Machine-learning estimates, not calculations

ML-predicted r2SCAN+rVV10 predicts that a film of IrGe(011) (Pnma) on Pt(111) (Fm-3m) has a work of separation W_sep of 3.21 J m⁻².